## a-SiZrOxNy (Si:Zr = 79:21, O:N = 32:68)
ML-r²SCAN results
remark: a learned potential made the glass
zero-frequency dielectric constant: 11

## dihafnium selenide (Hf₂Se) (P6₃/mmc)
ML-r2SCAN+rVV10 results
bulk modulus B_0: 129 GPa

## calcium aluminum sulfide Ca₃Al₂S₆ (I4/mmm)
ML-PBE0 results
remark: without LO-TO splitting
highest phonon wavenumber at q = 0 (without LO–TO splitting): 512 1/cm

## rubidium manganese bromide Rb₂MnBr₄ (I4/mmm)
ML-HSE06 results
electronic dielectric constant: 2.9

## largely disordered AgAl in contact with a-HfO₂, with 7 O/nm² at the interface
ML-r²SCAN results
remark: a learned potential made the glass
rigid work of separation: 4.2 J m⁻²

## thallium lutetium telluride TlLuTe₃ (P6₃cm)
ML-r²SCAN results
Tr(κ_L)/3 of the isotopically pure material at 300 K (BTE, r2SCAN functional): 0.5 W/(m K)

## Sr₁₅Co₈SnNb₈O₄₈ (C2), calculated at 300 K
ML-r2SCAN+U results
κ_L (isotopically pure): 3.1 W/(m K)

## B₂CuO₄ (I4/mmm)
ML-PBEsol+U results
remark: without LO-TO splitting
highest phonon wavenumber at q = 0 (without LO–TO splitting): 1245 1/cm

## amorphous Si62Ge28Ca10 oxide
ML-r2SCAN+rVV10 results
remark: a learned potential made the glass
volumetric mass density: 2.8 g/cm³

## HfNbCu intermetallic (P4/nmm), (100) facet
ML-RPBE results
DFT-RPBE OH adsorption energy: -1.9 eV

## Li₂Fe₂Cu₆B₁₂Mo₄O₄₁ (P1̄)
ML-r2SCAN+U results
bulk modulus B_0: 121 GPa

## Rb₁₂CaZn₂₀SnS₂₈ (C2)
ML-r²SCAN results
heat of formation: -1.1 eV/atom

## W (Im-3m), dilute Si solute
ML-r²SCAN results
solution enthalpy referenced to the pure solute element: 0.5 eV

## KC₂N₇O₆ (R3̄)
ML-r²SCAN results
remark: without LO-TO splitting
highest phonon wavenumber at q = 0 (without LO–TO splitting): 1806 1/cm

## Na₂SnH₆SeO₇ (Aem2)
ML-r2SCAN+rVV10 results
m_e*: 0.9 m_0

## bilayer Hf2AsTe2
ML-r2SCAN+rVV10 results
remark: this method failed a lab check
work of separation: 0.35 J m⁻²

## a-Bi₀.₅₆Pb₀.₂₆Zr₀.₁₈O₁.₄₆
ML-r2SCAN with HSE06's shift results
remark: a learned potential made the glass; this method failed a lab check
estimated Tauc gap energy E_T: 3.0 eV

## Hf2Sb2S7 (Imm2)
ML-G0W0 with spin-orbit coupling results
estimated electronic band gap: 1.9 eV

## Ni3AuO (Pm-3m), (111) surface
ML-r²SCAN results
surface energy γ: 1.5 J m⁻²

## a-Si₀.₅₄Ge₀.₃Al₀.₀₉B₀.₀₇O₁.₉₂
ML-r²SCAN results
remark: a learned potential made the glass
zero-frequency dielectric constant: 4.5

## a-SiMgOxNy (Si:Mg = 81:19, O:N = 92:8)
ML-r²SCAN results
remark: a learned potential made the glass
ΔE_form: -2.7 eV/atom

## ThZr₅Co₃MoN₅ (Amm2)
ML-PBEsol + SOC results
bulk resistivity at room temperature: 70 μΩ·cm

## HLaFeO₃ (Cmcm)
ML-r2SCAN+U results
m_e*: 1.9 m_0

## Al₀.₈₁₂₅Ga₀.₁₈₇₅As₀.₄₃₇₅P₀.₅₆₂₅/GaSb₀.₁₂₅P₀.₈₇₅ interface, (001) orientation, at the in-plane lattice constant of GaP
ML-HSE06 + SOC results
remark: this method failed a lab check
conduction band discontinuity ΔE_c (positive if higher in GaP₀.₈₇₅Sb₀.₁₂₅): 0.4 eV